Output of a DFT surrogate (not simulated directly):

cubic RuS2(100)/4H SiC(11-20) junction
functional: ML-r²SCAN+rVV10 with HSE06 band edges
valence offset (film less substrate): -0.2 eV

orthorhombic CoAsS(010)/rhombohedral NaHoS2(10-14) junction
functional: ML-r²SCAN+rVV10 with HSE06 band edges
remark: 4f levels left out
valence offset (film less substrate): 0.4 eV

cubic AlAs(110)/thortveitite-type In2Si2O7(110) junction
functional: ML-r²SCAN+rVV10 with HSE06 band edges
valence offset (film less substrate): 3.4 eV

cubic BaF2(110)/cubic ScPtSb(110) junction
functional: ML-r²SCAN+rVV10 with HSE06 band edges
valence offset (film less substrate): -6.7 eV

rhombohedral NaHoS2(10-14)/inverse perovskite K3AuO(110) junction
functional: ML-r²SCAN+rVV10 with HSE06 band edges
remark: 4f levels left out
valence offset (film less substrate): -0.9 eV

trigonal TiS2(0001)/tetragonal CuInS2(101) junction
functional: ML-r²SCAN+rVV10 with HSE06 band edges
valence offset (film less substrate): 0.3 eV

cubic CaO(100)/cubic Ge(100) junction, fit 3
functional: ML-r²SCAN+rVV10 with HSE06 band edges
valence offset (film less substrate): -3.2 eV

rhombohedral RbLuS2(0001)/SiC(111)B (F-43m) junction, fit 3
functional: ML-r²SCAN+rVV10 with HSE06 band edges
valence offset (film less substrate): 0.6 eV

R-3c InBO3(10-11) on I-42d ZnSnAs2(110)
functional: ML-r²SCAN+rVV10 with HSE06 band edges
valence offset (film less substrate): -3.2 eV

cubic PbS(100)/cubic InSb(100) junction
functional: ML-r²SCAN+rVV10 with HSE06 band edges
valence offset (film less substrate): -0.6 eV

cubic Rb2O(111)/tetragonal Sr3Ti2O7(001) junction
functional: ML-r²SCAN+rVV10 with HSE06 band edges
valence offset (film less substrate): 1.4 eV

B1 MgO(100)/orthorhombic RuP2(101) junction
functional: ML-r²SCAN+rVV10 with HSE06 band edges
valence offset (film less substrate): -2.1 eV